Approximate values: calculated results with some random noise added.

With the approximate DFT-HSE06 functional, the binding energy (positive if they attract) (between neutral defects) for a nearest-neighbor Sn(In)–Mg(In) pair in cubic In₂O₃ works out to about 1.72 eV.
For the binding energy (positive if they attract) (between neutral defects) for Ge on Ga's site next to interstitial O in β-Ga2O3 (C2/m), the approximate DFT-HSE06 value is 1.06 eV.
Approximate DFT-HSE06 | N on O's site next to Zn on Ga's site in InGaZnO4 (P2/m, an ordered alloy) | binding energy (positive if they attract) (between neutral defects) | 0.3 eV
Approximate DFT-HSE06 predicts the binding energy (positive if they attract) (between neutral defects) for a nearest-neighbor S(Si)–C(Si) pair in Si-I to be 1.3 eV.
Q: What is the approximate DFT-HSE06 binding energy (positive if they attract) (between neutral defects) for Ge on Si's site next to P on Si's site in 4H-SiC (P63mc)? A: 0.37 eV.
The approximate DFT-HSE06 binding energy (positive if they attract) (between neutral defects) for F on O's site next to N on O's site in hexagonal La2O3 (P-3m1) (remark: a level of F_O(0) may be missing) is about 2.76 eV.
Our approximate DFT-HSE06 estimate of the binding energy (positive if they attract) (between neutral defects) for a nearest-neighbor Zr(Al)–C(Al) pair in α-Al₂O₃ (R-3c) (remark: C_Al–Zr_Al(0) has rearranged away from the named sites) is 3.3 eV.
[approximate DFT-HSE06] The binding energy (positive if they attract) (between neutral defects) for In on Ga's site next to Zn on Ga's site in β-Ga2O3 (C2/m) is about -0.10 eV.
Entry for Al on Zr's site next to Y on Zr's site in monoclinic ZrO2 (P21/c) (remark: the host may rearrange around Al_Zr–Y_Zr(0)): approximate DFT-HSE06 binding energy (positive if they attract) (between neutral defects) = 2.07 eV.
Within approximate DFT-HSE06, the binding energy (positive if they attract) (between neutral defects) for a nearest-neighbor V(Ca)–Na(Ca) pair in fluorite CaF₂ (remark: the host may rearrange around Na_Ca–v_Ca(0); the host may rearrange around v_Ca(0)) comes to about 0.7 eV.
Property: binding energy (positive if they attract) (between neutral defects); system: Sn on Si's site next to interstitial K in alpha-quartz SiO2 (P3221) (remark: the host may rearrange around Sn_Si–K_i(0)); approximate DFT-HSE06 value: about 2.3 eV.
With exchange and correlation described by approximate DFT-HSE06, the binding energy (positive if they attract) (between neutral defects) for a nearest-neighbor Naᵢ–Pt(Si) pair in diamond cubic Si (Fd-3m) is about 1.00 eV.
According to approximate DFT-HSE06, the binding energy (positive if they attract) (between neutral defects) for a nearest-neighbor Al(Zr)–Al(Zr) pair in HfZrO₄ (Pc, compositionally ordered alloy) (remark: the host may rearrange around Al_Zr–Al_Zr(0)) equals 1.5 eV.
